Values estimated by a neural network for possibly hypothetical materials (not calculations).

crystal	symmetry	theory	lowest-energy plasmon [eV]
Sc5InGe6Rh7Au2	P2/m, #10	ML-r2SCAN	15.7
Ga3RhCa3	C2/m, #12	ML-r2SCAN	12.4